- tetragonal CsTaN2 in I-42d: ML-r²SCAN clamped-ion dielectric permittivity ε(∞) 5.56
- orthorhombic Na3Sr2TaO6 in Fddd: ML-HSE clamped-ion dielectric permittivity ε(∞) 3.13
- tetragonal In4Si2O7S3 in I41/amd: ML-HSE clamped-ion dielectric permittivity ε(∞) 4.33
- LaMgTiN3 in Imm2: ML-HSE clamped-ion dielectric permittivity ε(∞) 7.81
- NaIn3Cr2O8(OH)6 in R-3m: ML-HSE clamped-ion dielectric permittivity ε(∞) 3.09
- monoclinic C2H5LiS in P21/c: ML-r²SCAN r2SCAN-calculated ε_inf 2.67
- trigonal YTa2Ti2SbO12 in P-31c: ML-HSE clamped-ion dielectric permittivity ε(∞) 4.99
- trigonal MgBa4O5 in P3m1: ML-r²SCAN r2SCAN-calculated ε_inf 3.79
- triclinic Hg2V(SO4)F3 in P-1: ML-HSE clamped-ion dielectric permittivity ε(∞) 3.33
- triclinic YTe5 in P-1: ML-r²SCAN r2SCAN-calculated ε_inf 15.7
- Nb3Sb(PO4)6 in R3: ML-r²SCAN clamped-ion dielectric permittivity ε(∞) 3.46
- FrLiLa2O4 in Cmcm: ML-r²SCAN clamped-ion dielectric permittivity ε(∞) 3.86
- Ba8P5I in P6422: ML-HSE clamped-ion dielectric permittivity ε(∞) 7.19
- rhombohedral LuAgO2 in R-3m: ML-r²SCAN clamped-ion dielectric permittivity ε(∞) 4.70
- triclinic K2PbCuF8 in P-1: ML-r²SCAN r2SCAN-calculated ε_inf 2.32
- orthorhombic Ca5Sb2Te2 in Cmce: ML-HSE clamped-ion dielectric permittivity ε(∞) 8.1